Surrogate-model predictions

Task: estimate the ML-r2SCAN+rVV10 result for Fm-3m Co2MnSi(111) on Pmn21 Cu2MgSiSe4(010) (remark: this method failed a lab check: work of separation).
Answer: W_sep 1.88 J m-2

Q: What does ML-r2SCAN+rVV10 give for cubic Li₃Sb(111) covered by tetragonal RuO₂(101) (remark: this method failed a lab check: work of separation)?
A: The W_sep is 1.68 J m-2.

Q: What does ML-r2SCAN+rVV10 give for tetragonal CoPt(100) covered by cubic NbIr₃(111)?
A: The W_sep is 4.42 J m-2.

Task: estimate the ML-r2SCAN+rVV10 result for tetragonal Ba₂ZrS₄(001) covered by TiSi₂(001) [Cmcm] (remark: this method failed a lab check: work of separation).
Answer: W_sep 0.77 J m-2

Task: estimate the ML-r2SCAN+rVV10 result for TiN(001) on W2B(101) (CuAl2 structure) (remark: this method has passed no lab check, and failed one on pairs that react).
Answer: W_sep 2.73 J m-2

Task: estimate the ML-r2SCAN+rVV10 result for Cmc21 Bi2SiO5(110) on R-3c InF3(10-14).
Answer: W_sep 1.79 J m-2

Task: estimate the ML-r2SCAN+rVV10 result for P42/mnm TaO2(100) on Fd-3m Mg2GeO4(111) (remark: this method failed a lab check: work of separation).
Answer: W_sep 3.43 J m-2

Task: estimate the ML-r2SCAN+rVV10 result for cubic YPt₂(110) covered by hexagonal Cd(101̄1).
Answer: W_sep 2.58 J m-2